According to ML-DFT (r2SCAN), HfScTiWC3 (Amm2, orthorhombic) has a B0 of 218 GPa.